Predictions of a model fitted to DFT (not calculations):

Within ML-DFT (r2SCAN), Fe/GaP(100) is found to have an interfacial energy γ of 3.2 J/m2. a-Hf–Ti–Al–La–O (16.3 at.% Hf, 9.7 at.% Ti, 5.6 at.% Al, 3.1 at.% La and 65.2 at.% O) was studied in ML-r2SCAN with HSE06's shift (remark: a learned potential made the glass; this method failed a lab check), where its estimated Tauc gap equals 4.4 eV. RaSrZr2SeS5 in P21/m was studied in ML-r2SCANh, where its electronic part of the relative permittivity (εel) equals 6.5. Within ML-DFT (r2SCAN), the cesium potassium copper fluoride Cs2KCuF6 in C2/c is found to have a static dielectric constant ε0 of 7. Within ML-r2SCAN+U, the potassium lanthanum manganese oxide KLaMn2O6 in Pmma is found to have a ΔEf of -2.4 eV atom⁻¹. Within ML-hybrid DFT (HSE06), oxygen-site chlorine (Cl_O) in rubidium dysprosium oxide RbDyO2 in R-3m (remark: further charges may be stable; 4f levels left out) is found to have a transition level ε(+/0) measured from the VBM of 5.1 eV. Within ML-r2SCAN+rVV10 with HSE06 band edges, Fm-3m VH2(110) on Fm-3m SrS(100) (remark: this method failed a lab check) is found to have a Schottky barrier to the conduction band of 0.9 eV. Within ML-r2SCANh, CaZrSeS2 in Pnma (remark: without LO-TO splitting) is found to have a maximum zone-center phonon frequency (no LO-TO splitting) of 367 cm^-1. the Ca-Ta-Bi compound CaTa2Bi2 in P21/m was studied in ML-DFT (r2SCAN), where its estimated band gap equals 0.0 eV. Within an ML model of the study of a defect (r2SCAN, against HSE06's band edges), interstitial H in Ba2ZnO3 in P-3m1 (remark: further charges may be stable) is found to have a formation energy of the defect with the Fermi level at mid-gap, under growth conditions that favour it of 0.3 eV. Lithium-site cadmium (Cd_Li) in lithium lanthanum nitride Li3LaN2 in I-42d (in the growth that favours it most) was studied in ML-r2SCAN with HSE06 band edges (remark: further charges may be stable), where its midgap formation energy equals 0.8 eV. Within ML-DFT (r2SCAN), the Y-Pd-Sn compound YPd4Sn2 in P42/mnm is found to have an ωp of 4.0 eV.